A fitted model's guesses for known or invented materials (not calculations)

| Crystal | Space group | Functional | Mean ε2 over 800–2500 nm (interband only, no Drude term) |
|---|---|---|---|
| rhombohedral Hf₃Ta₃Sb₂ | R32 | ML-r2SCAN | 32.5 |
| triclinic Ni₇Rh₂Cu | P1̄ | ML-r2SCAN | 58.5 |
| hexagonal SrAg₃ | P6₃/mmc | ML-r2SCAN | 33.1 |
| tetragonal Mg₄Ru₁₀Ga | I4/m | ML-r2SCAN | 53.2 |
| orthorhombic CaLaZn₃IrPt | Pnma | ML-r2SCAN | 36.6 |
| orthorhombic AgTeAl₂ | Cmcm | ML-r2SCAN | 19.4 |
| tetragonal TaNbPtAu | P4mm | ML-r2SCAN | 33.9 |
| orthorhombic OSe₅ | Cmmm | ML-r2SCAN | 31.9 |
| orthorhombic YZnInAl₂ | Imm2 | ML-r2SCAN | 44.2 |
| hexagonal CaRh₃FeGa | P6̄m2 | ML-r2SCAN | 44.1 |
| Ca4ScAu | C2/c | ML-r2SCAN | 35.0 |
| hexagonal Rh₅Ir | P6̄m2 | ML-r2SCAN | 70.6 |
| tetragonal Hf₂V₂GeSi | P4mm | ML-r2SCAN | 31.2 |
| tetragonal Sr₄La₇NiAg₁₂ | P4̄ | ML-r2SCAN | 31.2 |
| In5Zn3 | P4/mmm | ML-r2SCAN | 71.0 |
| tetragonal La₂Cu₄Zn₃Li | P4̄m2 | ML-r2SCAN | 49.1 |